rhombohedral Ca3Fe4O8 (R3) by ML-r²SCAN+U+rVV10 -> predicted E_gap 1.1 eV
amorphous Al0.52Zr0.36La0.12O1.68 by ML-r²SCAN+rVV10 (remark: a learned potential made the glass) -> formation energy per atom -3.5 eV atom⁻¹
cubic SmY3O6 (Ia-3), (111) surface plane by ML-r²SCAN -> specific surface energy 1.0 J/m2
triclinic Ba2UBe3CrS9 (P1) by ML-r²SCAN -> ΔHf -1.6 eV atom⁻¹